ML-r²SCAN and HSE06 predicts that hexagonal Sr<sub>2</sub>Ge<sub>3</sub>O<sub>8</sub> (P6<sub>3</sub>mc, No. 186) has a high-frequency relative permittivity of 3.23.

ML-DFT (r2SCAN) predicts that orthorhombic RbAuN<sub>4</sub> (P2<sub>1</sub>2<sub>1</sub>2<sub>1</sub>, No. 19) has a high-frequency dielectric constant ε<sub>∞</sub> (r2SCAN) of 3.34.

ML-HSEsol predicts that tetragonal GeGa<sub>4</sub>Se<sub>4</sub> (I-4, No. 82) has a high-frequency relative permittivity of 8.3.

ML-DFT (r2SCAN) gives rhombohedral Ti<sub>2</sub>AlGaAg<sub>2</sub>O<sub>8</sub> (R3, No. 146) a high-frequency relative permittivity of 5.04.

ML-HSE06, on the structure from r²SCANh predicts that orthorhombic Zn<sub>4</sub>SeS<sub>3</sub> (Pmm2, No. 25) has a high-frequency dielectric constant (HSE06) of 5.40.

ML-DFT (r2SCAN) gives triclinic (C<sub>2</sub>H<sub>6</sub>)(CH<sub>4</sub>)(HCl)<sub>2</sub>(AsBrF<sub>2</sub>) (P1, No. 1) a high-frequency dielectric constant ε<sub>∞</sub> (r2SCAN) of 2.55.

ML-r²SCAN and r²SCAN+rVV10 predicts that PdGd2Se4O16 (P-1) has a high-frequency relative permittivity of 3.18.

ML-hybrid DFT (HSE06) gives monoclinic Mn(CrO<sub>4</sub>)<sub>2</sub> (C2/m, No. 12) a high-frequency relative permittivity of 4.79.

ML-hybrid DFT (HSE06) gives rhombohedral Tb<sub>2</sub>Te<sub>2</sub>Se (R3m, No. 160) a high-frequency relative permittivity of 7.55.

ML-r²SCAN+U and HSE06 predicts that rhombohedral Rb<sub>4</sub>Li<sub>3</sub>Ce<sub>2</sub>TiF<sub>17</sub> (R-3, No. 148) has a high-frequency relative permittivity of 2.14.

ML-r²SCAN+U and HSE06 gives triclinic Ag<sub>2</sub>Ca(SeO<sub>4</sub>)<sub>2</sub>·2H<sub>2</sub>O (P-1, No. 2) a high-frequency relative permittivity of 2.91.

ML-DFT (r2SCAN) gives monoclinic SnCF<sub>8</sub> (P2<sub>1</sub>/c, No. 14) a high-frequency relative permittivity of 1.99.

ML-DFT (r2SCAN) predicts that tetragonal NbVO<sub>5</sub> (P4/nmm, No. 129) has a high-frequency dielectric constant ε<sub>∞</sub> (r2SCAN) of 4.94.

ML-r²SCAN+U and HSE06 predicts that tetragonal Ce<sub>2</sub>Se<sub>2</sub>Te (I4/mmm, No. 139) has a high-frequency relative permittivity of 7.66.

ML-DFT (r2SCAN) predicts that monoclinic Na<sub>4</sub>Sc<sub>3</sub>InSi<sub>8</sub>O<sub>24</sub> (P2, No. 3) has a high-frequency dielectric constant ε<sub>∞</sub> (r2SCAN) of 2.90.

ML-hybrid DFT (HSE06) predicts that tetragonal lithium beryllium silicate (Li<sub>2</sub>BeSiO<sub>4</sub>) (I-42m, No. 121) has a high-frequency relative permittivity of 2.66.

ML-DFT (r2SCAN) predicts that tetragonal Tl<sub>2</sub>CdGeS<sub>4</sub> (I-42m, No. 121) has a high-frequency dielectric constant ε<sub>∞</sub> (r2SCAN) of 7.07.

ML-hybrid DFT (HSE06) predicts that tetragonal Nb<sub>2</sub>Ru<sub>2</sub>AlSb (I-42d, No. 122) has a high-frequency relative permittivity of 20.0.

ML-r²SCAN0 gives Na3SmLuHf4O13 (P-1) a high-frequency relative permittivity of 3.58.

ML-DFT (r2SCAN) predicts that monoclinic Sr<sub>4</sub>HoO(BO<sub>3</sub>)<sub>3</sub> (Cm, No. 8) has a high-frequency relative permittivity of 2.98.

ML-hybrid DFT (HSE06) predicts that monoclinic CdZn<sub>3</sub>Se<sub>4</sub> (P2/m, No. 10) has a high-frequency relative permittivity of 6.08.

ML-DFT (r2SCAN) gives triclinic FrCON<sub>4</sub>H (P-1, No. 2) a high-frequency relative permittivity of 2.59.

ML-hybrid DFT (HSE06) gives monoclinic Cs<sub>3</sub>Rb<sub>2</sub>Zr<sub>3</sub>Ti<sub>2</sub>P<sub>5</sub>S<sub>25</sub> (P2<sub>1</sub>, No. 4) a high-frequency relative permittivity of 4.30.

ML-PBEsol+U predicts that trigonal Ca<sub>10</sub>Cr<sub>5</sub>Cu<sub>2</sub>As<sub>2</sub>O<sub>30</sub> (P3, No. 143) has a high-frequency relative permittivity of 5.18.